Task: estimate the ML-DFT-r2SCAN result for Al at infinite dilution in bcc tungsten.
Answer: enthalpy of dissolution of the solute from its elemental form 0.0 eV

Task: estimate the ML-r²SCAN with HSE06 band edges result for FeB4 on H-terminated diamond(001) (remark: this method failed a lab check).
Answer: electron barrier height 4.9 eV

Task: estimate the ML-r²SCAN+rVV10 result for W (110) in contact with Pd-terminated PdCoO2 (0001) (remark: this method failed a lab check).
Answer: work of separation W_sep 5.9 J/m²

Task: estimate the ML-DFT-r2SCAN result for PtMg23N16 (space group P1, #1).
Answer: hole mass 5 m₀

Task: estimate the ML-r²SCAN+rVV10 result for the (20-21) surface plane of ordered NbSe0.25S0.75 (space group P-6m2, #187).
Answer: surface energy per unit area 1.5 J/m²

Task: estimate the ML-r²SCAN+rVV10 result for Sc2ZrBa2Ge4Se10S5 (space group P21, #4) (temperature: 300).
Answer: average lattice thermal conductivity κL at 300 K without isotope scattering (Boltzmann transport equation, r2SCAN) 0.7 W/(m·K)

Q: What does ML-DFT-r2SCAN give for amorphous Ni63Ta28Nb9 oxide (remark: a learned potential made the glass)?
A: The total dielectric constant (electronic + ionic) is 16.

Task: estimate the ML-DFT-r2SCAN result for V3Ge2 (space group Pnma, #62).
Answer: estimated band gap Eg 0.0 eV

Task: estimate the ML-DFT-r2SCAN result for La4CaMo2S12 (space group C2/m).
Answer: estimated band gap Eg 0.4 eV

Task: estimate the ML-DFT-r2SCAN result for TlCs2SbF8 (space group Pbam, #55).
Answer: static relative permittivity 9

Task: estimate the ML-r²SCAN+rVV10 with HSE06 band edges result for NdOBr (001) (P4/nmm) covered by NiSb (10-11) (P63/mmc) (remark: this method failed a lab check; 4f levels left out).
Answer: electron barrier height 1.7 eV

Task: estimate the ML-HSE06 with spin-orbit coupling where it matters, over all directions result for Mg2SrO3 (space group P-3m1, #164).
Answer: electron effective mass 0.5 m₀